Estimates, from a fitted model

# ML-estimated Young modulus [GPa]
Dy2.93La0.07NbO7: 200
Rb2Zn3GeP4: 67
Hf2Nb3Si3N2: 330
Gd0.43Sm0.57Mn2Ge2: 140
Y5Al5Cd12Co4Si6: 130
NbBa2RhO6: 220
Ce6Nd6H7NCl4: 69
Cu2Ga0.01Ge0.99S3: 80